The following values are all machine-learning estimates of the named functional's results, rather than calculations or measurements. Some random noise has been added.

Question: For an overlayer of Bi(0001) on NiSi(111) with B at a dose of 1.2e15 cm^-2 at the buried interface (remark: this method has passed no lab check, and failed one on pairs that react), what is the work of adhesion (energy per area to part the interface into relaxed surfaces, leaving the impurity where the energy is lower) in ML-estimated r2SCAN+rVV10? Answer: about 0.9 J/m2.
The ML-estimated r²SCAN value of the interfacial work of separation (both surfaces relaxed, impurity retained by the one that binds it more strongly) for the interface between Pb(001) and Y2SiO5(001) containing O at 2.8 atoms per nm² (remark: not checked against measurements) is 0.8 J/m2.
Note on the Ir(111)-on-Sr-ended SrHfO3(010) interface carrying C at an areal density of 2.0 nm^-2 (remark: this method failed a lab check: a work of adhesion's change between two substrates): relaxed interfacial work of separation with ML-estimated r2SCAN+rVV10 is 1.12 J/m2.
According to ML-estimated r²SCAN, the relaxed separation work for K(110) on TiSi(001) with a sheet density of 4.2e14 H atoms per cm² trapped beneath the film (remark: not checked against measurements) equals 1.0 J/m2.
